{"compound": "non-crystalline niobium aluminum lanthanum oxide (Al/(Nb+Al+La) = 0.29, La/(Nb+Al+La) = 0.25)", "method": "ML-r²SCAN+rVV10", "remark": "a learned potential made the glass", "Young's modulus (Y) [GPa]": 89}
{"compound": "non-crystalline gallium germanium tungsten oxide (Ge/(Ga+Ge+W) = 0.35, W/(Ga+Ge+W) = 0.13)", "method": "ML-r²SCAN+rVV10", "remark": "a learned potential made the glass", "Young's modulus (Y) [GPa]": 66}
{"compound": "non-crystalline Te-Zr-O (cation ratio Te:Zr = 57:43)", "method": "ML-r²SCAN+rVV10", "remark": "a learned potential made the glass", "Young's modulus (Y) [GPa]": 61}
{"compound": "amorphous Fe49P27Y24 oxide", "method": "ML-r²SCAN+rVV10", "remark": "a learned potential made the glass", "Young's modulus (Y) [GPa]": 81}